Estimated by a model fitted to DFT

At the ML-estimated r2SCAN level, Pt interstitial in the +4 charge state in bixbyite In2O3 shows a migration energy of 1.83 eV.
At the surrogate r2SCAN level, mobile interstitial Y carrying total charge +3 in 4H-SiC shows an energy barrier for diffusion (excluding formation) of 2.44 eV.
According to ML-r2SCAN, the 0 state of He in interstitial configuration in zinc-blende ZnTe has a diffusion barrier of 0.68 eV.
According to ML-predicted r2SCAN, the +3 state of I_O + V_O complex in Sc2O3 (bixbyite) has an energy barrier for diffusion (excluding formation) of 2.68 eV.